Estimates from a network trained on simulations for materials that may not exist

amorphous antimony-tellurium-selenium-sulfur (32 at.% Sb, 24 at.% Te, 15 at.% Se and 29 at.% S) by ML-r2SCAN+rVV10 (remark: a learned potential made the glass) => density 4.93 g/cm³
amorphous cobalt-yttrium-iron-silicon (51 at.% Co, 28 at.% Y, 18 at.% Fe and 3 at.% Si) by ML-DFT (r2SCAN) (remark: a learned potential made the glass) => density 6.58 g/cm³
amorphous Hf83Ti17 oxide by ML-r2SCAN+rVV10 (remark: a learned potential made the glass) => density 8.67 g/cm³
amorphous Hf17Zr9.4Al8.3O65.3 by ML-r2SCAN+rVV10 (remark: a learned potential made the glass) => density 7.17 g/cm³
amorphous Ge10.5Ta9.5Hf7Zr4.8O68.3 by ML-r2SCAN+rVV10 (remark: a learned potential made the glass) => density 6.46 g/cm³
amorphous iron-barium-nickel-phosphorus (45 at.% Fe, 18 at.% Ba, 17 at.% Ni and 20 at.% P) by ML-DFT (r2SCAN) (remark: a learned potential made the glass) => density 5.92 g/cm³
amorphous germanium-boron-nitrogen (6 at.% Ge, 14 at.% B and 80 at.% N) by ML-DFT (r2SCAN) (remark: a learned potential made the glass) => density 2.97 g/cm³
amorphous B25.4Si16.9O28.8N28.8 by ML-r2SCAN+rVV10 (remark: a learned potential made the glass) => density 2.23 g/cm³
amorphous Te23Al10.6Bi1.8O64.6 by ML-r2SCAN+rVV10 (remark: a learned potential made the glass) => density 5.10 g/cm³
amorphous Si49Co27Te24 oxide by ML-r2SCAN+rVV10 (remark: a learned potential made the glass) => density 3.70 g/cm³
amorphous germanium-antimony-tellurium (22 at.% Ge, 49 at.% Sb and 29 at.% Te) by ML-r2SCAN+rVV10 (remark: a learned potential made the glass) => density 5.88 g/cm³
amorphous Sb57Sn28Zn15 oxide by ML-r2SCAN+rVV10 (remark: a learned potential made the glass) => density 6.10 g/cm³
amorphous Zr29Sc9.1Hf1.6O30.7N29.5 by ML-r2SCAN+rVV10 (remark: a learned potential made the glass) => density 5.42 g/cm³
amorphous cobalt-nickel-boron-phosphorus (67 at.% Co, 17 at.% Ni, 4 at.% B and 12 at.% P) by ML-DFT (r2SCAN) (remark: a learned potential made the glass) => density 8.34 g/cm³
amorphous iron-selenium (2 at.% Fe and 98 at.% Se) by ML-r2SCAN+rVV10 (remark: a learned potential made the glass) => density 4.19 g/cm³
amorphous Zn78Sn20In2 oxide by ML-r2SCAN+rVV10 (remark: a learned potential made the glass) => density 5.94 g/cm³
amorphous Sb27Se46S27 by ML-r2SCAN+rVV10 (remark: a learned potential made the glass) => density 4.46 g/cm³
amorphous Al oxynitride with 37% N by ML-r2SCAN+rVV10 (remark: a learned potential made the glass) => density 3.09 g/cm³
amorphous Ta18.6Zr4.6La4.3Ti3.4O69 by ML-r2SCAN+rVV10 (remark: a learned potential made the glass) => density 6.95 g/cm³
amorphous zirconium-cobalt-nickel (59 at.% Zr, 27 at.% Co and 14 at.% Ni) by ML-DFT (r2SCAN) (remark: a learned potential made the glass) => density 7.34 g/cm³
amorphous Al14.3Si9Zr8.6Zn5.6O62.4 by ML-r2SCAN+rVV10 (remark: a learned potential made the glass) => density 3.80 g/cm³
amorphous aluminum-tungsten-boron (82 at.% Al, 10 at.% W and 8 at.% B) by ML-DFT (r2SCAN) (remark: a learned potential made the glass) => density 4.60 g/cm³
amorphous tin-silicon-tellurium-selenium (6 at.% Sn, 29 at.% Si, 36 at.% Te and 29 at.% Se) by ML-r2SCAN+rVV10 (remark: a learned potential made the glass) => density 4.14 g/cm³
amorphous Ga56Zn29S9Sn6 oxide by ML-r2SCAN+rVV10 (remark: a learned potential made the glass) => density 5.12 g/cm³